# ML estimates (not first-principles results)

According to ML-HSE06 with spin–orbit coupling, AgCdGeSe3 (Cc) has a hole DOS mass mdh of 1.56 m_0.

According to ML-r2SCAN meta-GGA, the cesium chromium molybdenum oxide Cs16CrMo7O32 (#12) has a hole DOS mass mdh of 16.2 m_0.

At the ML-r2SCAN+U+rVV10 level, KMnBr3 (P63/mmc) shows a hole DOS mass mdh of 4.5 m_0.

According to ML-r2SCAN+rVV10, the calcium aluminum selenide CaAl2Se4 (#66) has a hole DOS mass mdh of 1.69 m_0.